## tetragonal BeLi₂O₄Si(100) surface (I4̄, #82)
ML-r2SCAN meta-GGA results
ionization potential: 6.76 eV

## Hg0.3125Zn0.6875Se/In0.875Al0.125P on InP(001)
ML-HSE06+SOC results
remark: this method failed a lab check
electron barrier from Hg₀.₃₁₂₅Zn₀.₆₈₇₅Se into In₀.₈₇₅Al₀.₁₂₅P: 0.45 eV

## CaRu2O4 (Pmmn)
ML-r2SCAN meta-GGA results
modulus of rigidity: 51 GPa

## Ni₂In in contact with CdTe(001)
ML-r2SCAN meta-GGA results
interfacial energy: 0.39 J/m^2

## orthorhombic Fe-Co-Rh compound Fe₃CoRh₁₂ (Cmc2₁, #36)
ML-r2SCAN+rVV10, quasi-harmonic to first order results
αV/3 at 300 K (r2SCAN): 9.3 ppm/K

## monoclinic Mg₂SeTe₂Zn (P2, #3), neutral Te vacancy, Te-rich growth conditions
ML-r2SCAN meta-GGA results
defect formation energy: 3.66 eV

## P6/mmm YSi2(10-10) on Im-3m Li(110)
ML-r2SCAN+rVV10 results
remark: this method failed a lab check
work of interfacial separation: 1.77 J/m^2

## Fe2CdSnTe2Se2 (Pmn21), (110) surface
ML-r2SCAN meta-GGA results
ionization potential: 5.02 eV

## BeTe (F-43m), Li on Be's site
ML-r2SCAN with HSE06 band edges results
remark: further charges may be stable
(0/1-) CTL above the VBM: 0.13 eV

## orthorhombic barium niobium iron oxide (BaNbFe₂O₅) (P2₁2₁2, #18)
ML-r2SCAN meta-GGA results
incompressibility: 126 GPa

## NbNiTe₂ homobilayer
ML-r2SCAN+rVV10 results
remark: this method failed a lab check
interlayer separation energy: 0.374 J/m^2

## monoclinic palladium titanium telluride (PdTi₂Te₄) (C2/m, #12)
ML-r2SCAN meta-GGA results
estimated bandgap energy: 0.00 eV

## tetragonal Hg₁₆Mg₈MnSe₃₂Zn₇ (I4̄, #82)
ML-r2SCAN+rVV10 results
estimated bandgap energy: 0.61 eV

## a-HfO₂ with a crystalline Ta₃HfN₄ metal gate, with 4.5 O/nm² at the interface
ML-r2SCAN meta-GGA results
remark: a learned potential made the glass; this method failed a lab check
effective work function: 4.46 eV

## rhombohedral yttrium cadmium sulfide (Y₂CdS₄) (R3̄m, #166), neutral S vacancy, S-rich growth conditions
ML-HSE06+D3 results
defect formation energy: 3.58 eV

## tetragonal ordered Mg₀.₉₃₇₅Hg₀.₀₆₂₅S (P4̄2m, #111)
ML-r2SCAN, averaged at 300 K, over all directions results
mean hole effective mass mh*: 1.86 m₀

## monoclinic AsS₂(310) surface (C2/m, #12), from the bulk band edges
ML-r2SCAN+rVV10 results
ionization potential: 5.41 eV

## triclinic C₁₅H₁₀BrClO₃S (P1̄, #2)
ML-r2SCAN+rVV10 results
estimated bandgap energy: 3.27 eV

## tetragonal Y-Sc-In compound Y₂ScIn₃(103) surface (P4/mmm, #123)
ML-RPBE results
DFT-RPBE adsorption energy E_ads of H: -0.69 eV

## cubic Fe-Zr-Sn compound Fe₂ZrSn (Fm3̄m, #225)
ML-r2SCAN meta-GGA results
incompressibility: 119 GPa

## Zr2Sb (Pnnm), neutral Zr vacancy, Zr-rich
ML-r2SCAN meta-GGA results
defect formation energy: 1.70 eV

## W (Im-3m), dilute Sn solute
ML-r2SCAN meta-GGA results
solution energy referenced to the solute's elemental chemical potential: 1.84 eV

## tetragonal cadmium tin germanide (CdSnGe₂) (I4̄2d, #122), (105) facet
ML-r2SCAN+rVV10 results
surface energy γ: 0.75 J/m^2

## trigonal thallium bismuth telluride (TlBi₃Te₂) (P3̄m1, #164)
ML-r2SCAN meta-GGA results
electronic part of the relative permittivity at the r²SCAN level: 31.7

## In₀.₁₂₅Al₀.₆₈₇₅Ga₀.₁₈₇₅As₀.₈₇₅P₀.₁₂₅/In₀.₆₈₇₅Ga₀.₃₁₂₅As₀.₂₅P₀.₇₅ heterojunction (substrate: In₀.₃₁₂₅Ga₀.₆₈₇₅As(001))
ML-HSE06+SOC results
remark: this method failed a lab check
hole barrier from In₀.₁₂₅Al₀.₆₈₇₅Ga₀.₁₈₇₅As₀.₈₇₅P₀.₁₂₅ into In₀.₆₈₇₅Ga₀.₃₁₂₅As₀.₂₅P₀.₇₅: -0.04 eV

## hexagonal As₂CaSi₂ (P6₃/mmc, #194)
ML-r2SCAN meta-GGA results
remark: without LO-TO splitting
highest-frequency Γ mode without LO–TO splitting: 441 1/cm

## melt-quenched amorphous SiSrAlTaOxNy (Si:Sr:Al:Ta = 47:24:23:6, O:N = 67:33)
ML-r2SCAN meta-GGA results
remark: a learned potential made the glass
formation energy: -2.42 eV per atom

## largely disordered AlAu on amorphous HfO2
ML-r2SCAN meta-GGA results
remark: a learned potential made the glass
work per unit area to separate the interface without relaxation: 2.27 J/m^2

## rhombohedral Ca-Sc compound CaSc₄ (R3̄m, #166)
ML-r2SCAN meta-GGA results
estimated bandgap energy: 0.00 eV

## monoclinic Sr-Ag compound Sr₂Ag (C2/m, #12)
ML-r2SCAN meta-GGA results
enthalpy of formation: -0.17 eV per atom

## hexagonal zinc selenide (ZnSe) (P6₃mc, #186), In dopant on a Zn site
ML-r2SCAN with HSE06 band edges results
remark: further charges may be stable
(1+/0) CTL above the VBM: 2.40 eV

## GaP₀.₀₆₂₅As₀.₉₃₇₅/In₀.₃₇₅Al₀.₃₁₂₅Ga₀.₃₁₂₅As heterojunction (substrate: In₀.₂₅Ga₀.₇₅As(110))
ML-HSE06+SOC results
remark: this method failed a lab check
electron barrier from GaAs₀.₉₃₇₅P₀.₀₆₂₅ into In₀.₃₇₅Al₀.₃₁₂₅Ga₀.₃₁₂₅As: 0.18 eV